* La3InGa (Fmmm): ML-DFT (r2SCAN) interband contribution to ε2 at 1 eV 41.0
* Cr2Mn2Nb (I4mm): ML-DFT (r2SCAN) interband contribution to ε2 at 1 eV 33.5
* Y5AgGa4 (P4/mmm): ML-DFT (r2SCAN) interband contribution to ε2 at 1 eV 33.1
* CaZrTaC3 (P1): ML-DFT (r2SCAN) interband contribution to ε2 at 1 eV 18.9
* C2Pt4Ge3Si (P-4m2): ML-DFT (r2SCAN) interband contribution to ε2 at 1 eV 22.8
* La2BiAg3Sn4 (P-4m2): ML-DFT (r2SCAN) interband contribution to ε2 at 1 eV 36.4
* Y3Ni4Ge2Al2 (Immm): ML-DFT (r2SCAN) interband contribution to ε2 at 1 eV 29.6
* La2Pd4PtGe3 (P-4m2): ML-DFT (r2SCAN) interband contribution to ε2 at 1 eV 26.4
* Ta17C9N10 (C2/m): ML-DFT (r2SCAN) interband contribution to ε2 at 1 eV 44.4
* La2NbSb8 (P4/mmm): ML-DFT (r2SCAN) interband contribution to ε2 at 1 eV 43.3
* Y3IrAu2Al3 (P-62m): ML-DFT (r2SCAN) interband contribution to ε2 at 1 eV 26.4
* CeCu6Sn6 (P6/mmm): ML-DFT (r2SCAN) interband contribution to ε2 at 1 eV 54.7